Estimated by a model fitted to DFT

ML-predicted r2SCAN+rVV10 predicts that CuZn(110) on MoC(10−11) (tungsten carbide structure) (remark: this method has passed no lab check, and failed one on pairs that react) has a work of separation W<sub>sep</sub> of 2.88 J/m².

ML-predicted r2SCAN+rVV10 gives Pt (111) on Mo<sub>3</sub>Ga (100) a work of separation W<sub>sep</sub> of 5.04 J/m².

ML-predicted r2SCAN+rVV10 gives I4/mmm In(001) on P63/mcm Hf5Ge3(10-10) a work of separation W<sub>sep</sub> of 2.61 J/m².

ML-predicted r2SCAN+rVV10 predicts that ErMg (100) on TaBO<sub>4</sub> (110) (remark: this method failed a lab check: work of separation) has a work of separation W<sub>sep</sub> of 2.47 J/m².

ML-predicted r2SCAN+rVV10 predicts that CrN (100) on B (10-11) has a work of separation W<sub>sep</sub> of 2.71 J/m².

ML-predicted r2SCAN+rVV10 predicts that Nb<sub>6</sub>C<sub>5</sub> (021) on LaSe (100) has a work of separation W<sub>sep</sub> of 1.65 J/m².

ML-predicted r2SCAN+rVV10 gives Ni (111) on Ag (111) a work of separation W<sub>sep</sub> of 2.76 J/m².

ML-predicted r2SCAN+rVV10 predicts that MgIn<sub>2</sub>S<sub>4</sub> (100) on Sm<sub>2</sub>O<sub>2</sub>Se (01-11) has a work of separation W<sub>sep</sub> of 0.58 J/m².